Predictions of a model fitted to DFT for materials that may not exist (not calculations)

At the ML-r2SCAN+D3 level, Ga–Se glass (17 at.% Ga and 83 at.% Se) (remark: a learned potential made the glass) shows an estimated electronic band gap ignoring tail states of 1.31 eV.

At the ML-BEEF-vdW, on RPBE's structures level, the (001) surface of Rh5PdAl4 (space group P4/mmm) shows an OH adsorption energy (BEEF-vdW) of 0.20 eV.